Estimates, from a fitted model

Columns: ML-estimated index n; ML-estimated high-frequency dielectric constant; ML-estimated energy gap [electron-volts]; ML-estimated highest zone-centre phonon frequency [cm⁻¹]
Sr$_4$FeSiClO$_7$ is 1.8, 3.35, 2.65, 897
Mg$_{2.85}$Cu$_{0.15}$V$_2$O$_8$ is 1.9, 3.54, 2.57, 934
Rb$_2$Co$_2$Cr$_3$S$_{12}$ is 2.7, 6.5, 0.93, 465
BaSO$_3$ (barium sulfite) is 1.7, 3.00, 5.89, 1026
Tl$_2$Fe$_2$S$_3$O$_{12}$ (P2$_1$3) is 1.8, 3.18, 3.06, 1209
Co$_{0.93}$Cd$_{2.07}$TeO$_6$ is 2.1, 4.18, 2.36, 690
MgC$_2$N$_2$ is 1.4, 2.11, 7.56, 2293
Na$_6$MgSe$_4$O$_{16}$ is 1.6, 2.50, 4.87, 939
CaZn(SiS3)2 is 2.3, 5.1, 3.68, 596
CoMnSiSe$_4$ (Pnma) is 2.9, 7.9, 1.60, 449
LiGd(WO$_4$)$_2$ is 2.0, 4.21, 4.58, 919
Rb$_2$ZrNb$_6$O$_{18}$ is 2.1, 4.37, 3.50, 981